These calculated values have been blurred a little, so none is exact.

Result for an Al dopant on a Zr site next to a Ta dopant on a Hf site (AlZr–TaHf) in HfZrO$_{4}$ (#7, ordered alloy), approximate r2SCAN level, transition level ε(2−/−) measured from the VBM: about 4.4 eV.
Here the transition level ε(−/0) measured from the VBM for a N dopant on an O site next to a N dopant on an O site (NO–NO) in rutile GeO$_{2}$ (#136) is given by approximate r2SCAN as 0.89 eV.
Note on S on O's site next to interstitial K in alpha-quartz SiO2 (P3221) (remark: S_O–K_i(+1) is lower with its parts further apart; the host may rearrange around S_O–K_i(-1)): transition level ε(−/+) measured from the VBM with approximate r2SCAN is 6.1 eV.
The table lists the approximate HSE06 transition level ε(−/0) measured from the VBM for a S dopant on a N site next to a Zn dopant on an Al site (SN–ZnAl) in wurtzite AlN (#186) (remark: at or just beyond a band edge in HSE06) as about 5.99 eV.
Approximate PBE0 predicts the transition level ε(3−/+) measured from the VBM for a C dopant on an O site next to a Ga dopant on a Zr site (CO–GaZr) in monoclinic ZrO$_{2}$ (#14) to be 3.63 eV.
This section concerns C on Si's site next to Mg on Si's site in alpha-quartz SiO2 (P3221) (remark: the host may rearrange around C_Si–Mg_Si(+1); C_Si–Mg_Si can rearrange into a lower defect), whose transition level ε(0/+) measured from the VBM in approximate HSE06 is 1.07 eV.
